Learned estimates of DFT results for known or invented materials (not first-principles results)

When the (101) orthorhombic LuO4Sb surface (Cmmm) is calculated with ML-r2SCAN+U, the ionization potential is 6.9 eV.
We ran ML-r²SCAN on the (01-12) rhombohedral Cl2O5Sr6 surface (R-3m) and found that its ionization potential is 4.0 eV.
We ran ML-r2SCAN+rVV10 on the (100) orthorhombic AgLaSe2 surface (P212121) and found that its ionization potential is 5.6 eV.
We ran ML-r²SCAN on the (10-1) monoclinic Ca2O6ScTa surface (P21/c) and found that its ionization potential is 6.1 eV.
We ran ML-r²SCAN on the (11-1) surface of Na4Hf3Ge4Te2O22 (P2/c) and found that its ionization potential is 6.1 eV.
We ran ML-r2SCAN+rVV10 on the (01-12) surface of YZn2AuO4 (P-3m1) and found that its ionization potential is 4.8 eV.
We ran ML-r²SCAN on the (100) surface of BaZnIrO5 (C2/c) and found that its ionization potential is 5.0 eV.
When the (100) surface of InGaTe2 (C2/c) is calculated with ML-r2SCAN+rVV10, the ionization potential is 4.8 eV.
We ran ML-r²SCAN on the (001) monoclinic CsGeNaP6Si5 surface (P21/m) and found that its ionization potential is 2.7 eV.
We ran ML-r2SCAN+rVV10 on the (010) orthorhombic GeO surface (Cmcm) and found that its ionization potential is 5.1 eV.
When the (010) surface of HgBr2I3 (P-1) is calculated with ML-r2SCAN+rVV10, the ionization potential is 6.3 eV.
We ran ML-r2SCAN+rVV10 on the (011) monoclinic As2Ba2Mg surface (P21/c) and found that its ionization potential is 3.0 eV.